# Predictions of a model fitted to DFT for known or invented materials (not calculations)

With ML-DFT (r2SCAN), we obtain for non-crystalline (TeO2)0.74(WO3)0.14(GeO2)0.12 (remark: a learned potential made the glass) a static dielectric constant of 21.3.
Calculations on trigonal Mg2LaInO5 (space group P3c1) with ML-DFT (r2SCAN) yield a static dielectric constant of 18.6.
Calculations on tetragonal Sc2WZn2 (space group P42/mnm) with ML-DFT (r2SCAN) yield a bulk modulus of 105 GPa.
With ML-r2SCAN with HSE06's shift, we obtain for amorphous Hf69La17Y14 oxide (remark: a learned potential made the glass; this method failed a lab check) an estimated Tauc gap of 5.51 eV.
With ML-r2SCAN+rVV10, we obtain for a tetragonal Sr4P2O(101)/monoclinic Ga2O3(100) stack (remark: this method failed a lab check) a work of separation of 0.95 J/m².
Calculations on a (100) slab of orthorhombic Mg2Ga2PN5 (space group Pca21) with ML-DFT (r2SCAN) yield an ionization potential of 4.67 eV.
Calculations on a (001) slab of monoclinic Hf4C2SbP (space group Pm) with an ML model of the study of adsorption in HSE06 (starting from r2SCAN's structures) yield an adsorption energy of H by HSE06 of -0.99 eV.
With ML-DFT (r2SCAN), we obtain for monoclinic ordered Ba1.5Sr1.5Ga2Au2 (space group C2/m) a shear modulus of 12.6 GPa.
With ML-DFT (r2SCAN), we obtain for rhombohedral LaIn3F12 (space group R-3c) (remark: without LO-TO splitting) a highest zone-center phonon frequency of 578 cm⁻¹.
Calculations on migration of the Ta interstitial in monoclinic YTa2O5N (space group Pc) (ion charge: 2, path: the easiest) with ML-HSE06 on a learned potential's paths yield a migration barrier of 1.95 eV.
With ML-r2SCAN+rVV10, we obtain for a (10-14) slab of rhombohedral Li8USe6 (space group R-3) an ionization potential of 4.33 eV.
Calculations on tetragonal BaCo2Ti2O8 (space group I41/acd) with ML-r2SCAN+U and HSE06 yield a static dielectric constant of 19.5.
With ML-DFT (r2SCAN), we obtain for trigonal Pd2SbTe3 (space group P-3m1) (remark: without LO-TO splitting) a highest zone-center phonon frequency of 187 cm⁻¹.
Calculations on a (133) slab of orthorhombic Fe2Pd6Zn (space group Fmmm) with ML-DFT (r2SCAN) yield a work function of 4.74 eV.
Calculations on a (150) slab of orthorhombic Ti4WC4N (space group Cmcm) with ML-DFT (r2SCAN) yield a work function of 3.79 eV.
With ML-r2SCAN+rVV10 with HSE06 band edges, we obtain for orthorhombic RbO(011) covered by cubic KCl(100) a valence offset (film less substrate) of -4.21 eV.
With ML-DFT (r2SCAN), we obtain for orthorhombic La5Ag2Pt2Rh5 (space group Pmmm) a bulk modulus of 105 GPa.
Calculations on a Nb3Mn/a-HfO2 gate stack with ML-DFT (r2SCAN) (remark: a learned potential made the glass) yield a unrelaxed work of separation of 3.03 J/m².
Calculations on cubic CaNi4In (space group F-43m) with ML-DFT (r2SCAN) yield a formation energy of -0.16 eV per atom.
Calculations on the Ga_Bi + Bi_Ga antisite pair in orthorhombic BiGaO3 (space group Pmc21) (charge: 0) with ML-DFT (r2SCAN) yield an energy to exchange two nearby atoms of 2.75 eV.
With ML-DFT (r2SCAN), we obtain for non-crystalline (SiO2)0.83(MgO)0.12(TiO2)0.05 (remark: a learned potential made the glass) an estimated gap with tail states of 3.37 eV.
With ML-r2SCAN, quasi-harmonic to first order, we obtain for orthorhombic FeRh2O4 (space group Pnma) a mean linear thermal expansion at 300 K by r2SCAN of 7.1 10⁻⁶/K.
With ML-DFT (r2SCAN), we obtain for amorphous Mg64Al20Si16 oxide (remark: a learned potential made the glass) a static dielectric constant of 8.8.
Calculations on non-crystalline Ge0.89Sc0.11O1.14N0.537 with ML-DFT (r2SCAN) (remark: a learned potential made the glass) yield an estimated gap with tail states of 2.68 eV.
With ML-r2SCAN with HSE06 band edges, we obtain for Ta5Si3 on AlGaN2(000-1) (remark: this method failed a lab check) an electron barrier of 1.46 eV.
With ML-r2SCAN+rVV10 with HSE06 band edges, we obtain for orthorhombic CaH2(001) covered by monoclinic La2SiO5(100) a valence offset (film less substrate) of -1.66 eV.
With ML-DFT (r2SCAN), we obtain for cubic Ag4(SeO4)Te (space group P213) a bulk modulus of 44.2 GPa.
With ML-DFT (r2SCAN), we obtain for tetragonal Ca2Ni3P4 (space group P-4m2) a bulk modulus of 112 GPa.
With ML-DFT (r2SCAN), we obtain for amorphous SiO2/HfO2 with an oxide layer of Gd, at 3.6×10¹⁴ cations/cm² (remark: a learned potential made the glass; this method failed a lab check; the HfO2 is largely crystalline) a threshold shift of -0.446 V.
With an ML model of a learned potential, we obtain for non-crystalline Si0.57Y0.43O1.604N0.121 a density of 3.67 g/cm³.
Calculations on monoclinic NiCoZn (space group C2/m) with ML-DFT (r2SCAN) yield a plasma frequency of 5.61 eV.
With ML-DFT (r2SCAN), we obtain for orthorhombic BaCo2Zn (space group Pmma) an estimated band gap of 0.00 eV.